ML-r2SCAN gives AuCu2Mg3W3 (#189) a resistivity × MFP along the best axis of 11 ×10⁻¹⁶ Ω m².